Machine-learning estimates, not calculations

Within ML-HSE06, an interstitial Fe atom neighboring a substitutional Ag impurity at the In site in cubic indium oxide is found to have an association energy (Ag_{In}′ + Fe_{i}•• ⇌ (Ag_{In}-Fe_{i})•, > 0 is attractive) of 2.66 eV.

Within estimated HSE06, Ga on Si's site next to Na on Si's site in 4H-SiC (P63mc) is found to have an association energy (Ga_{Si}′ + Na_{Si}× ⇌ (Ga_{Si}-Na_{Si})′, > 0 is attractive) of 0.13 eV.